Estimates, from a fitted model

For each compound: ML-estimated bulk modulus [GPa]; ML-estimated Young's modulus [gigapascals]; ML-estimated volume per atom V₀ [Å³]
Sr4Ge2PtO10 | 90, 110, 14.24
I41/amd ScNO4 | 100, 90, 10.83
TiCoW10 | 300, 350, 15.45
In2Rh3Au | 170, 160, 16.06
PrCrSb3 | 80, 80, 24.5
Er0.95Zr0.05 | 46, 67, 30.2
SmOsBi3 | 75, 74, 26.2
AlAu2.92Hg0.08B0.44 | 140, 80, 15.66
Sr2PO4 | 90, 110, 13.84
NiClF | 41, 59, 15.64
MnV2Fe2O9 | 100, 120, 12.43
SBi2 | 46, 46, 29.2
BaMgO2 | 90, 120, 16.05
Nd2Ni2Si3 | 110, 160, 17.82
Cs0.7055Rb0.1245Co1.72S2 | 32, 42, 22.6
H2FeN2 | 59, 90, 8.30
K2MgSe2O12H8 | 27, 37, 11.75
Cs2LuF5 | 26, 32, 21.9
K3Ba2BrF12 | 30, 35, 17.23
TmSnO2 | 110, 110, 16.36
CsErSe3 | 28, 39, 31.6
Pnnm CuO4 | 25, 52, 12.14
TiV2S7 | 39, 55, 18.98
Pa-3 MnAs2 | 66, 120, 17.90
F-43m KInCo4O8 | 150, 130, 11.28
Se8VW3 | 52, 80, 20.0
KCo4Ge12 | 90, 120, 17.05
LaHfAlC | 90, 140, 19.89
Ti3Si0.7Ge0.3C2 | 180, 320, 12.06
In0.1Al0.9 | 73, 73, 17.70
Dy2Zr2O7 | 170, 230, 13.15
CaYbCe4N7 | 130, 170, 15.40